A fitted model's guesses for known or invented materials (not first-principles results):

## rock-salt GdSb(100) on SiO₂(101) [P4₁2₁2]
ML-r²SCAN+rVV10 with HSE06 band edges results
remark: this method failed a lab check; 4f levels left out
electron barrier: 2.7 eV

## CuScO$_2$ (R$\bar{3}$m, No. 166), terbium atom occupying a copper lattice site, in the growth that favours it most
ML-r²SCAN with HSE06 band edges results
remark: further charges may be stable
formation energy with Fermi level in mid gap: 4.7 eV

## monoclinic AlYSb₃As₃O₁₈ (P2₁/m, #11), (100) face, from the bulk band edges
ML-HSE06 results
ionization potential: 9.5 eV

## a-Si₀.₄Mg₀.₃₇Ti₀.₂₃O₁.₆₃
an ML model of a learned potential results
density: 2.9 g/cm³

## a-Si₀.₈₃Sn₀.₁₇O₂
ML-r²SCAN+rVV10 results
remark: a learned potential made the glass
density: 2.8 g/cm³

## HgAl2GeSb4 (I-42m)
ML-r²SCAN and r²SCAN+rVV10 results
static permittivity: 17

## amorphous (Al$_2$O$_3$)$_{0.418}$(SiO$_2$)$_{0.511}$(MgO)$_{0.071}$
ML-r2SCAN results
remark: a learned potential made the glass
formation energy: -3.0 eV/atom

## tetragonal Sn₃InAu₄Ba₂ (P4̄m2, #115)
ML-r2SCAN results
shear modulus: 23 GPa

## cubic PbS(110)/orthorhombic AlInN₂(100) [wurtzite (11-20)] heterointerface
ML-r²SCAN+rVV10 with HSE06 band edges results
valence offset (film less substrate): 1.3 eV

## triclinic FeSrSbO₅ (P1̄, #2), (010) face
ML-r2SCAN results
ionization potential: 5.5 eV

## orthorhombic WCaBa₂N₄ (Pmmn, #59)
ML-r2SCAN results
mean electron mass: 0.7 electron masses

## a-Ge₀.₃₃P₀.₀₆Te₀.₁₂S₀.₄₉
ML-r²SCAN+rVV10 results
remark: a learned potential made the glass
Young's modulus: 21 GPa

## tetragonal SnCaSe₂ (P4/nmm, #129)
ML-r²SCAN+rVV10 results
predicted band gap: 0.5 eV

## orthorhombic Ga₂Sr₂O₅ (Pbca, #61)
ML-r2SCAN results
mean lattice thermal conductivity with one isotope of each element at 300 K by the Boltzmann equation in r2SCAN: 2.3 W/(m K)

## AlₓGa₁₋ₓAs (x = 0.125)/InP interface on GaAs(001)
ML-HSE06+SOC results
remark: this method failed a lab check
hole barrier from the first layer into the second: 0.2 eV

## a-Ge₀.₄Sb₀.₂₇S₀.₃₃
ML-r²SCAN+rVV10 results
remark: a learned potential made the glass
formation energy: 0.0 eV/atom